Machine-learning estimates for known or invented materials

Chevrel phase HoMo₆S₈
functional: ML-r²SCAN
interband ε2 (0.75 eV): 2.8

Ti4CoP [P4/mcc]
functional: ML-r²SCAN
interband ε2 (0.75 eV): 54

CaHfAg2 [P4/mmm]
functional: ML-r²SCAN
interband ε2 (0.75 eV): 38

Ir2PtZn8 [Immm]
functional: ML-r²SCAN
interband ε2 (0.75 eV): 43

Y₃Bi₄Si [R3̄m, #166]
functional: ML-r²SCAN
interband ε2 (0.75 eV): 32

Ta₂TiMn₂Ru₆W [Cm, #8]
functional: ML-r²SCAN
interband ε2 (0.75 eV): 37

NbTi [C2]
functional: ML-r²SCAN
interband ε2 (0.75 eV): 82

YIn₂Se₄ [P2/m, #10]
functional: ML-r²SCAN
interband ε2 (0.75 eV): 1.2

Nb2VRh [Ama2]
functional: ML-r²SCAN
interband ε2 (0.75 eV): 86

SrNi₂Rh [Pmmn, #59]
functional: ML-r²SCAN
interband ε2 (0.75 eV): 40

TiAl₆Cu₅ [Pc, #7]
functional: ML-r²SCAN
interband ε2 (0.75 eV): 49

Y₂ScRu₂ [C2/c, #15]
functional: ML-r²SCAN
interband ε2 (0.75 eV): 40

YRhPtAl2 [P4/nmm]
functional: ML-r²SCAN
interband ε2 (0.75 eV): 50

Si₃Mg₃PdCuAg [P6̄, #174]
functional: ML-r²SCAN
interband ε2 (0.75 eV): 30

RbNiRh2Ga4 [R-3]
functional: ML-r²SCAN
interband ε2 (0.75 eV): 36

Ca₂NiPt₃Ga₄ [P4̄m2, #115]
functional: ML-r²SCAN
interband ε2 (0.75 eV): 64

Y3Pt2Sn3 [Cmcm]
functional: ML-r²SCAN
interband ε2 (0.75 eV): 31

ZrCrIr2 [P4/mmm]
functional: ML-r²SCAN
interband ε2 (0.75 eV): 35

ScHfCr₄ [I4̄m2, #119]
functional: ML-r²SCAN
interband ε2 (0.75 eV): 40

Ca₄Ag₃Al [Pmm2, #25]
functional: ML-r²SCAN
interband ε2 (0.75 eV): 47

Sr₃La₂Ga₃Si₂Sn₁₀ [P2/m, #10]
functional: ML-r²SCAN
interband ε2 (0.75 eV): 43

MgScAl₂ [P4/mmm, #123]
functional: ML-r²SCAN
interband ε2 (0.75 eV): 21

Ba₂HfRuO₆ [Fm3̄m, #225]
functional: ML-r²SCAN
interband ε2 (0.75 eV): 0.13

RhPtZn₃Sn₂ [P6₃/mmc, #194]
functional: ML-r²SCAN
interband ε2 (0.75 eV): 38